compound, symmetry, functional, remark, result
Nb3Au on β-Ga2O3(001), -, ML-r2SCAN with HSE06 band edges, this method failed a lab check, Schottky barrier to the conduction band 0.05 eV
C18H6Cu2N14, P21/c, ML-r2SCAN+rVV10, -, electron effective mass 18.8 m0
a-Si44Ge36S20, -, ML-r²SCAN, a learned potential made the glass, ε(0) 15.6
"gallium antimonide/In0.875Ga0.125As0.875Sb0.125 heterojunction, (110) orientation, at the in-plane lattice constant of InAs", -, ML-HSE06 + spin-orbit coupling, this method failed a lab check, valence-band offset (GaSb minus In0.875Ga0.125As0.875Sb0.125) 0.49 eV
Al1 Ir1 Mn1 Ti1 (114) surface, I-4m2, an ML model of the study of adsorption in HSE06 (starting from r2SCAN+rVV10's structures), -, HSE06-calculated sulfur adsorption energy ΔE_S -2.65 eV
As1 Ir1 Sr1, P2_13, ML-r²SCAN, -, room-temperature resistivity 44.8 μΩ cm
β-Al0.75In0.5Ga0.75O3/β-Al1.5Ga0.5O3 on β-In0.5Ga1.5O3(010), -, an ML model of a dielectric-dependent hybrid + spin-orbit coupling, this method failed a lab check, conduction-band offset (β-Al1.5Ga0.5O3 minus β-Al0.75In0.5Ga0.75O3) 1.21 eV
Ge2 La2 S1, P4/mbm, ML-r²SCAN, -, room-temperature resistivity 71 μΩ cm